ML-r2SCAN predicts that Zr7Al2Fe4Au [F-43m, cubic] has an incompressibility of 115 GPa.
ML-r2SCAN predicts that Ra4PuZr3O12 [Im-3m] has an incompressibility of 145 GPa.
ML-r2SCAN gives Sn6MnBa [I4/mmm, tetragonal] an incompressibility of 43.7 GPa.
ML-r2SCAN+rVV10 gives C10H8BrV3O2 [P-1] an incompressibility of 15.2 GPa.